Values estimated by a neural network:

[ML-r²SCAN] tetragonal Bi5Nb4Rh5 [I-4]: estimated smallest direct gap including spin–orbit coupling (SOC) = 1.15 eV
[ML-HSE] RbTlZn2Cl8 [R-3]: estimated smallest direct gap including spin–orbit coupling (SOC) = 2.84 eV
[ML-HSE] monoclinic C4H14I6Te2Pb [P21/c]: estimated smallest direct gap including spin–orbit coupling (SOC) = 1.88 eV
[ML-HSE] monoclinic Br24Cu3KSn6U [C2/m]: estimated smallest direct gap including spin–orbit coupling (SOC) = 1.49 eV
[ML-HSE] K2SnF8 [C2/m]: estimated smallest direct gap including spin–orbit coupling (SOC) = 5.92 eV
[ML-HSE] KTa(BO3)2 [P2/m]: estimated smallest direct gap including spin–orbit coupling (SOC) = 5.23 eV
[ML-r²SCAN] Mg2MnF6 [P-31m]: estimated smallest direct gap including spin–orbit coupling (SOC) = 4.56 eV
[ML-HSE] monoclinic Hf2K2O5 [C2/m]: estimated smallest direct gap including spin–orbit coupling (SOC) = 5.70 eV
[ML-r2SCAN+rVV10] tetragonal Br2F4Rb2Sn [I4/mmm]: estimated smallest direct gap including spin–orbit coupling (SOC) = 4.14 eV
[ML-HSE] RbCeAgSe3 [P-1]: estimated smallest direct gap including spin–orbit coupling (SOC) = 1.41 eV
[ML-HSE] tetragonal AtHRa [P4/nmm]: estimated smallest direct gap including spin–orbit coupling (SOC) = 3.17 eV
[ML-HSE] tetragonal Cs2F4Pb [I41/amd]: estimated smallest direct gap including spin–orbit coupling (SOC) = 4.01 eV
[ML-r2SCAN+rVV10] cubic BiI3Sr3 [Pm-3m]: estimated smallest direct gap including spin–orbit coupling (SOC) = 1.08 eV
[ML-r²SCAN] cubic rhenium sulfide selenide [F-43m]: estimated smallest direct gap including spin–orbit coupling (SOC) = 0.61 eV
[ML-r2SCAN+rVV10] tetragonal KRb3Te2 [P-4m2]: estimated smallest direct gap including spin–orbit coupling (SOC) = 2.13 eV
[ML-HSE] orthorhombic Bi6O25S2Se3W4 [Imm2]: estimated smallest direct gap including spin–orbit coupling (SOC) = 3.62 eV